Learned estimates of DFT results for possibly hypothetical materials.

LuScS2Br2 [Pmm2] was studied in ML-r2SCAN and r2SCAN+rVV10, where its static εr equals 11. Within ML-r2SCANh, LaSiN2At [C2221] is found to have a static εr of 15. Within ML-HSEsol, AlSiTe [R-3m] is found to have a static εr of 9. Within ML-r2SCAN and HSE06, YNa2(SeO4)4 [C2/m] is found to have a static εr of 7. Within ML-r2SCAN, Ga4GeO8 [C2/m] is found to have a static εr of 10. GaZr2NbO8 (gallium zirconium niobium oxide) [P21212] was studied in ML-r2SCAN, where its static εr equals 33. Within ML-r2SCAN, Ac4FeAl3O12 (actinium iron aluminum oxide) [Im-3m] is found to have a static εr of 31. Within ML-r2SCAN, CaBrF (calcium bromide fluoride) [P4/nmm] is found to have a static εr of 9.